A fitted model's guesses.

* Ge0.28125Si0.71875/Bi interface on Ge(110): ML-HSE06+SOC (remark: this method failed a lab check) valence band lineup (first layer measured from the second layer) -1.18 eV
* GaN/In0.25Al0.6875Ga0.0625N interface on Al0.1875Ga0.8125N(0001): ML-HSE06+SOC (remark: this method failed a lab check) valence band lineup (first layer measured from the second layer) 0.16 eV
* In0.4375Al0.375Ga0.1875As/InP0.9375As0.0625 interface on AlSb(110): ML-HSE06+SOC (remark: this method failed a lab check) valence band lineup (first layer measured from the second layer) 0.20 eV
* Ga0.6875Al0.3125Sb/In0.3125Al0.6875As0.5P0.5 interface on InP(001): ML-HSE06+SOC (remark: this method failed a lab check) valence band lineup (first layer measured from the second layer) 1.15 eV